# Estimates from a network trained on simulations for materials that may not exist (not first-principles results)

## Cu(111)/AlF3(10−10) (rhombohedral trifluoride structure) stack
ML-r2SCAN+rVV10 with HSE06 band edges results
Ec − EF at the interface: 2.50 eV

## CuPd(110) on CaO(110) (rock salt structure)
ML-r2SCAN+rVV10 with HSE06 band edges results
Ec − EF at the interface: 2.59 eV

## Li(110)/SnO2(101) (rutile structure) stack
ML-r2SCAN+rVV10 with HSE06 band edges results
Ec − EF at the interface: -0.49 eV

## Re(0001)/NaCl(001) (rock salt structure) stack
ML-r2SCAN+rVV10 with HSE06 band edges results
Ec − EF at the interface: 2.85 eV